ML-r²SCAN gives the (111) surface of ScTl3O6 in Ia-3 an ionization energy of 6.29 eV. ML-r²SCAN with HSE06 band edges predicts that the PtSn₂–InGaP₂(110) interface (remark: this method failed a lab check) has a barrier height ΦBn of 0.98 eV. ML-r²SCAN+rVV10 predicts that Fm-3m NdSe(100) on Fd-3m LaNi2(100) (remark: this method failed a lab check) has a separation work of 1.52 J m⁻². ML-r²SCAN+rVV10 with HSE06 band edges predicts that Cu(111) on CaF2(111) (fluorite structure) has a barrier height ΦBn of 3.99 eV. ML-r²SCAN gives trigonal nickel(II) iodate in P3 a hole effective mass of 6.9 m_e. ML-r²SCAN+rVV10 predicts that the Pb(110)/1L-ZrNCl contact has an unrelaxed separation energy per unit area of 0.31 J m⁻². ML-RPBE predicts that the (001) face of orthorhombic YAl₅Zn₇ in Imm2 has an E_ads of OH (RPBE) of -0.95 eV. ML-r²SCAN with HSE06 band edges predicts that the TiAl–Si(001) interface, with interfacial Sb (remark: this method failed a lab check) has a barrier height ΦBn of 0.27 eV.